Neural-network predictions.

crystal  symmetry  method  remark  predicted VBM–CBM gap [eV]
Cd3Cl8Ga2  P21, no. 4  ML-hybrid DFT (HSE06)  -  3.70
Ra6Sb6AsSe9O8  P3  ML-hybrid DFT (HSE06)  -  0.94
SmIn5Al6O18  Pmc21  ML-hybrid DFT (HSE06)  4f levels left out  4.41
Sr4HfGe2PdO12  P-1  ML-hybrid DFT (HSE06)  -  2.56
AgAlCr4Se8  Cm, no. 8  ML-hybrid DFT (HSE06)  -  1.09
Ge6Mo3H12C9O26  P-31c, no. 163  ML-hybrid DFT (HSE06)  -  2.98
Ag2Cl8Sn2Sr  Pnn2, no. 34  ML-hybrid DFT (HSE06)  -  3.56
AsF3K3N3O9  Cmc21, no. 36  ML-hybrid DFT (HSE06)  -  4.97
Ba2MgZr3F20  P1  ML-hybrid DFT (HSE06)  -  4.64
Fe9Li10Ni2O22Pb  C2/c, no. 15  ML-hybrid DFT (HSE06)  -  1.69
STeV  C2/m, no. 12  ML-hybrid DFT (HSE06)  -  0.00
AlPTeZn  R3m, no. 160  ML-HSEsol  -  1.95
AgO8TmW2  C2/m, no. 12  ML-hybrid DFT (HSE06)  4f levels left out  4.35
Pd2PtSe4  Cm, no. 8  ML-hybrid DFT (HSE06)  -  0.00
Ca2Cl3I2  P-1, no. 2  ML-hybrid DFT (HSE06)  -  2.99
Cs2O6SrZr2  R-3m, no. 166  ML-hybrid DFT (HSE06)  -  5.10
Zr2Tl4Sn3S12  P212121  ML-GW (G0W0@HSE06)  -  2.40
GeHgNa2Te4  I-42m, no. 121  ML-GW (G0W0@r2SCAN)  -  0.97
BaSr2Zr3F18  P21  ML-hybrid DFT (HSE06)  -  8.52
Mg7AlIn3BiTe13As  P-1  ML-hybrid DFT (HSE06)  -  1.80
AlO6Pd2  P-62m, no. 189  ML-hybrid DFT (HSE06)  -  0.00
Cs2TlMo3F12  C2/m  ML-hybrid DFT (HSE06)  -  3.42
K2NiSe4Th  Immm, no. 71  ML-hybrid DFT (HSE06)  -  1.74
Ge8Te7Se  P2  ML-hybrid DFT (HSE06)  -  0.69